Estimates for ideal, clean interfaces

orthorhombic MoGe2(101)/rhombohedral Ni3C(11-23) was studied in surrogate r2SCAN+rVV10, where its work of separation equals 3.5 J/m².
cubic TmAu(100)/TiSi2(021) [Cmcm] was studied in surrogate r2SCAN+rVV10, where its work of separation equals 3.09 J/m².
the Ni(001)/C-terminated WC(0001) (tungsten carbide type) interface was studied in surrogate r2SCAN+rVV10 (remark: this method has passed no lab check, and failed one on pairs that react), where its work of separation equals 6.43 J/m².
Within surrogate r2SCAN+rVV10, the Sc(0001)/BaO-terminated BaZrO3(001) (cubic perovskite type) interface (remark: this method failed a lab check: a work of adhesion's change between two substrates) is found to have a work of separation of 1.37 J/m².
hexagonal TaSi2(0001)/monoclinic Te2O5(100) was studied in surrogate r2SCAN+rVV10 (remark: this method failed a lab check: work of separation), where its work of separation equals 3.16 J/m².
hexagonal TaB2(10-11)/orthorhombic PtGe2(110) was studied in surrogate r2SCAN+rVV10, where its work of separation equals 2.05 J/m².
Within surrogate r2SCAN+rVV10, cubic Rb2Te(111)/orthorhombic BaCO3(100) is found to have a work of separation of 0.2 J/m².
Within surrogate r2SCAN+rVV10, orthorhombic TiGe2(010)/hexagonal Cd(0001) is found to have a work of separation of 1.37 J/m².
Within surrogate r2SCAN+rVV10, Fd-3m YNi2(110) on I4/mmm In(101) is found to have a work of separation of 2.63 J/m².
cubic PaIr3(111)/cubic PbF2(111) was studied in surrogate r2SCAN+rVV10 (remark: this method failed a lab check: work of separation), where its work of separation equals 1.52 J/m².
cubic Ni3Ge(100)/cubic LaNi2(100) was studied in surrogate r2SCAN+rVV10, where its work of separation equals 4.21 J/m².
cubic Ti3AlN(100)/orthorhombic ScGe(001) was studied in surrogate r2SCAN+rVV10, where its work of separation equals 2.5 J/m².